Surrogate-model predictions for real and hypothetical materials (not calculations)

formula; space group; functional; mass density [g/cm^3]
Cu4Al3Ga2; P-1, no. 2; ML-r²SCAN+rVV10; 6.29